Task: estimate the ML-DFT (r2SCAN) result for the (111) face of Hf8 Ir1 (I4/mmm).
Answer: electron work function 3.6 eV

Task: estimate the ML-r²SCAN+rVV10 result for Be(0001) on top of rutile-structured ZnF₂(110) (remark: this method failed a lab check).
Answer: separation work 0.6 J/m^2

Task: estimate the ML-optB86b-vdW result for Cd3 Cu3 Li3 Se14 Te1 Y6 (P1̄).
Answer: formation energy per atom -1.3 eV atom⁻¹

Task: estimate the ML-r²SCAN+rVV10 result for a cubic SrTe(100)/zinc-blende ZnTe(110) stack (remark: this method failed a lab check).
Answer: ideal work of separation (W_sep) 0.3 J/m^2

Task: estimate the ML-DFT (r2SCAN) result for KCuF6 (P312).
Answer: mh 14 mₑ

Q: What does ML-r²SCAN+rVV10 give for the (211) face of Li1 Mg3 Y4 (P4/mbm)?
A: The surface energy is 1.1 J/m^2.

Q: What does ML-DFT (r2SCAN) give for tantalum monochloride (Cmcm)?
A: The shear modulus μ is 19 GPa.

Q: What does ML-r²SCAN with HSE06 band edges give for Al on the Zn site (AlZn) in Be2 Se3 Zn1 (Cc) (at the allowed chemical potentials that minimize its formation energy) (remark: further charges may be stable)?
A: The defect formation energy at mid-gap is 0.3 eV.

Q: What does ML-DFT (r2SCAN) give for CdGa/amorphous SiO₂ (remark: a learned potential made the glass)?
A: The unrelaxed Wad is 0.1 J/m^2.

Task: estimate the ML-DFT (r2SCAN) result for Cu3 In1 Y3 (C2/m).
Answer: ωp 2.8 eV

Task: estimate the ML-hybrid DFT (HSE06) result for BaSrZr2O6 (Cmmm).
Answer: ion-clamped dielectric constant 4.1

Task: estimate the ML-DFT (r2SCAN) result for the (001) face of potassium strontium phosphate (Pnma).
Answer: surface energy 0.6 J/m^2

Q: What does ML-DFT (r2SCAN) give for the (102) face of Pt2 Ru3 Sc4 Sm3 (P4/mnc)?
A: The electron work function is 3.2 eV.

Q: What does ML-r²SCAN with HSE06 band edges give for the NiAs/In₂AsP(001) interface (remark: this method failed a lab check)?
A: The electron barrier height is 0.0 eV.

Task: estimate the ML-DFT (r2SCAN) result for Ge2 Ni3 Pm1 (P6/mmm).
Answer: ωp 4.5 eV

Q: What does ML-r²SCAN with HSE06 band edges give for the BeAu/H-terminated diamond(111) interface (remark: this method failed a lab check)?
A: The electron barrier height is 4.9 eV.

Task: estimate the ML-r²SCAN+rVV10 with HSE06 band edges result for Cd(0001) on top of ZrO₂(001) (baddeleyite type).
Answer: electron barrier height 0.9 eV

Task: estimate the ML-DFT (r2SCAN) result for B2 Ca1 Mg2 O6 (P2₁2₁2₁).
Answer: ion-clamped dielectric constant 2.8

Task: estimate the ML-hybrid DFT (HSE06) result for SiScOxNy glass (Si:Sc = 88:12, O:N = 71:29) (remark: a learned potential made the glass).
Answer: predicted band gap including tail states 4.4 eV

Q: What does ML-r²SCAN+rVV10 give for Rb1 S2 Tb1 (R3̄m)?
A: The shear modulus μ is 30 GPa.

Task: estimate the ML-hybrid DFT (HSE06) result for Ba3 Nb32 O56 V1 (Pm).
Answer: predicted Eg 0.7 eV

Task: estimate the ML-DFT (r2SCAN) result for cobalt monophosphide (P6₃/mmc).
Answer: ωp 4.9 eV

Task: estimate the ML-r²SCAN+rVV10 result for In3 P1 Se11 Zn3 (P2₁).
Answer: shear modulus μ 17 GPa

Q: What does ML-DFT (r2SCAN) give for Bi1 Cs1 O8 W2 (P1̄) (at T = 300 K)?
A: The κL (isotopically pure) is 0.9 W/m·K.